# Properties predicted by machine learning for known or invented materials (not simulated directly)

Within ML-DFT-r2SCAN, In and Cu on each other's sites in Sr2Cu2In (C2/c) (charge: 0) is found to have a total energy change on exchanging the positions of two nearby atoms of 0.6 eV.
Within ML-DFT-r2SCAN, the nickel–silver anti-site defect pair in triclinic La<sub>4</sub>Ni<sub>3</sub>Ag intermetallic (P-1, no. 2) (charge: 0) is found to have a total energy change on exchanging the positions of two nearby atoms of 0.1 eV.